Neural-network predictions for possibly hypothetical materials.

Calculations on Hf2NbCoSn2 in #71 with ML-r2SCAN meta-GGA yield a plasma energy ħω_p of 2.3 eV.
With ML-r2SCAN meta-GGA, we obtain for the NiP3/AlAs(110) interface a γ_int of 0.9 J/m2.
Calculations on the (012) surface of Rb2CdGeSe4 in Fddd with ML-r2SCAN+rVV10 yield an ionization potential (IP) of 4.7 eV.
With ML-r2SCAN+rVV10, we obtain for the Li_Si + Si_Li antisite pair in Li2SiS3 in #36 (charge: 0) an E_f (close antisite pair) of 2.3 eV.
With ML-r2SCAN+rVV10, we obtain for the In(101)/1L HfSe2 junction an ideal work of separation (unrelaxed) of 0.5 J/m2.
With ML-r2SCAN and r2SCAN+rVV10, we obtain for FePSe in P21/c an optical permittivity ε_opt of 21.
With an ML model of a learned potential, we obtain for a-Ge12Te61Se12S15 (at.%) a mass per unit volume of 4.9 g/cm³.
With ML-r2SCAN+rVV10 with HSE06 band edges, we obtain for the hexagonal La(0001)/CaZn2P2(0001) interface (remark: this method failed a lab check) an electron Schottky barrier of 0.7 eV.
With ML-HSE06 hybrid DFT, we obtain for TiNb3Ag6Br3F8 in #8 an estimated band gap E_g of 0.1 eV.
With ML-r2SCAN+rVV10 with HSE06 band edges, we obtain for the Th(110)/cubic ZnS(111)A interface (remark: this method failed a lab check) an electron Schottky barrier of 1.1 eV.
With ML-r2SCAN meta-GGA, we obtain for the Mo2C/GaAs(001) interface a γ_int of 1.7 J/m2.
Calculations on Pd2AgAl in #123 with ML-r2SCAN meta-GGA yield an estimated band gap E_g of 0.0 eV.